{"compound": "C16H11ClO2", "space_group": "P-1", "method": "ML-r2SCAN+rVV10", "hole eff. mass [m₀]": 8.0}
{"compound": "rhombohedral LuGa3(BO3)4", "space_group": "R32", "method": "ML-r2SCAN meta-GGA", "hole eff. mass [m₀]": 6.3}
{"compound": "Sr2BaTeO6", "space_group": "P21/c", "method": "ML-r2SCAN meta-GGA", "hole eff. mass [m₀]": 6.0}
{"compound": "monoclinic C13H19I3O2", "space_group": "P2_1", "method": "ML-r2SCAN+rVV10", "hole eff. mass [m₀]": 5.8}
{"compound": "monoclinic In3Al13S21", "space_group": "Cm", "method": "ML-r2SCAN meta-GGA", "hole eff. mass [m₀]": 5.0}
{"compound": "rhombohedral SrCaPI", "space_group": "R3m", "method": "ML-r2SCAN+rVV10", "hole eff. mass [m₀]": 2.96}
{"compound": "Sr2MnSn2O8", "space_group": "C2/m", "method": "ML-r2SCAN+U", "hole eff. mass [m₀]": 4.8}
{"compound": "monoclinic CH5ClN6", "space_group": "P2_1/c", "method": "ML-r2SCAN+rVV10", "hole eff. mass [m₀]": 9.2}
{"compound": "monoclinic Rb2V2WTeO12", "space_group": "C2", "method": "ML-r2SCAN+U", "hole eff. mass [m₀]": 5.5}
{"compound": "triclinic GaH16C24N10O2", "space_group": "P-1", "method": "ML-r2SCAN+rVV10", "hole eff. mass [m₀]": 6.9}
{"compound": "Na3Lu2Pd2F13", "space_group": "P-1", "method": "ML-r2SCAN meta-GGA", "hole eff. mass [m₀]": 17.1}
{"compound": "monoclinic F2SeS2", "space_group": "P2_1/c", "method": "ML-r2SCAN+rVV10", "hole eff. mass [m₀]": 2.13}
{"compound": "orthorhombic Ca3Sr4O7", "space_group": "Immm", "method": "ML-r2SCAN meta-GGA", "hole eff. mass [m₀]": 1.59}
{"compound": "tetragonal Ga4Al5Sb9", "space_group": "I-4m2", "method": "ML-r2SCAN+rVV10", "hole eff. mass [m₀]": 0.35}
{"compound": "Cs3Rb3Ca2Zn4As6", "space_group": "Cc", "method": "ML-r2SCAN+rVV10", "hole eff. mass [m₀]": 1.21}
{"compound": "CuGa4SbTe8", "space_group": "P-42m", "method": "ML-r2SCAN+rVV10", "hole eff. mass [m₀]": 0.70}